SrAgO2 (C2/m) was studied in ML-DFT-HSE06 (remark: without LO-TO splitting), where its highest optical phonon frequency at Γ equals 548 cm⁻¹.
Li11TiV2Mo2F31 (C2/m) was studied in ML-r2SCAN+U (remark: without LO-TO splitting), where its highest optical phonon frequency at Γ equals 660 cm⁻¹.
BiCrO3 (R3c) was studied in ML-DFT-r2SCAN (remark: without LO-TO splitting), where its highest optical phonon frequency at Γ equals 680 cm⁻¹.
Ho2TiMn5In2S14 (R-3m) was studied in ML-DFT-r2SCAN (remark: without LO-TO splitting), where its highest optical phonon frequency at Γ equals 350 cm⁻¹.
Ba2GeO3F2 (Pnma) was studied in ML-DFT-r2SCAN (remark: without LO-TO splitting), where its highest optical phonon frequency at Γ equals 782 cm⁻¹.
HoRh4P2 (P42/mnm) was studied in ML-DFT-r2SCAN (remark: without LO-TO splitting), where its highest optical phonon frequency at Γ equals 364 cm⁻¹.
La2GeO4(CO3) (P-1) was studied in ML-DFT-r2SCAN (remark: without LO-TO splitting), where its highest optical phonon frequency at Γ equals 1433 cm⁻¹.
Within ML-DFT-r2SCAN, CsVP2Se7 (C2) (remark: without LO-TO splitting) is found to have a highest optical phonon frequency at Γ of 477 cm⁻¹.
K6GeBr4O3 (P21) was studied in ML-r2SCAN+rVV10 (remark: without LO-TO splitting), where its highest optical phonon frequency at Γ equals 732 cm⁻¹.
Cu2Li (P4/nmm) was studied in ML-DFT-r2SCAN (remark: without LO-TO splitting), where its highest optical phonon frequency at Γ equals 384 cm⁻¹.
Within ML-r2SCAN+U, Ni11SiO18 (P3) (remark: without LO-TO splitting) is found to have a highest optical phonon frequency at Γ of 771 cm⁻¹.
Zr7LuO16 (P1) was studied in ML-r2SCAN+U (remark: without LO-TO splitting), where its highest optical phonon frequency at Γ equals 729 cm⁻¹.
PbTi3Se7 (R-3m) was studied in ML-DFT-HSE06 (remark: without LO-TO splitting), where its highest optical phonon frequency at Γ equals 301 cm⁻¹.
CaGdLuO4 (Pnma) was studied in ML-DFT-r2SCAN (remark: without LO-TO splitting), where its highest optical phonon frequency at Γ equals 630 cm⁻¹.
MnCF6 (P-1) was studied in ML-r2SCAN+U (remark: without LO-TO splitting), where its highest optical phonon frequency at Γ equals 1199 cm⁻¹.
Ti3P-type Ta3Si was studied in ML-DFT-r2SCAN (remark: without LO-TO splitting), where its highest optical phonon frequency at Γ equals 436 cm⁻¹.
Within ML-r2SCAN+U, HgMnTe3O12 (C2) (remark: without LO-TO splitting) is found to have a highest optical phonon frequency at Γ of 810 cm⁻¹.
Within ML-DFT-r2SCAN, KAsO2 (Pbcm) (remark: without LO-TO splitting) is found to have a highest optical phonon frequency at Γ of 825 cm⁻¹.
ZnSnWO6 (Pbcn) was studied in ML-DFT-r2SCAN (remark: without LO-TO splitting), where its highest optical phonon frequency at Γ equals 870 cm⁻¹.
Within ML-DFT-r2SCAN, Ba2Lu6Ir3O20 (C2) (remark: without LO-TO splitting) is found to have a highest optical phonon frequency at Γ of 755 cm⁻¹.
Sc21CdNi2Cl36 (R-3) was studied in ML-r2SCAN0 (remark: without LO-TO splitting), where its highest optical phonon frequency at Γ equals 345 cm⁻¹.
AgGaSeO (Cc) was studied in ML-DFT-r2SCAN (remark: without LO-TO splitting), where its highest optical phonon frequency at Γ equals 631 cm⁻¹.
AgTlTiSe4 (I-4) was studied in ML-r2SCAN+rVV10 (remark: without LO-TO splitting), where its highest optical phonon frequency at Γ equals 326 cm⁻¹.
ZnScGaTiO6 (P-1) was studied in ML-DFT-r2SCAN (remark: without LO-TO splitting), where its highest optical phonon frequency at Γ equals 750 cm⁻¹.
Within ML-r2SCAN+rVV10, GeAs2Se4 (R-3m) (remark: without LO-TO splitting) is found to have a highest optical phonon frequency at Γ of 243 cm⁻¹.
Within ML-DFT-r2SCAN, Rb2HfF6 (P2/c) (remark: without LO-TO splitting) is found to have a highest optical phonon frequency at Γ of 581 cm⁻¹.
Within ML-r2SCAN+rVV10, Nd2CuCdSe5 (P212121) (remark: without LO-TO splitting) is found to have a highest optical phonon frequency at Γ of 241 cm⁻¹.
CaGaAl3ON4 (P-1) was studied in ML-r2SCAN+rVV10 (remark: without LO-TO splitting), where its highest optical phonon frequency at Γ equals 845 cm⁻¹.
MgCd2Te3 (P42/mnm) was studied in ML-r2SCAN+rVV10 (remark: without LO-TO splitting), where its highest optical phonon frequency at Γ equals 267 cm⁻¹.
Si2Se3S (Pmn21) was studied in ML-r2SCAN+rVV10 (remark: without LO-TO splitting), where its highest optical phonon frequency at Γ equals 560 cm⁻¹.
Within ML-DFT-r2SCAN, Zn2Ga2O5 (Pbca) (remark: without LO-TO splitting) is found to have a highest optical phonon frequency at Γ of 752 cm⁻¹.
Within ML-DFT-r2SCAN, BaSrYTaO6 (P42/n) (remark: without LO-TO splitting) is found to have a highest optical phonon frequency at Γ of 828 cm⁻¹.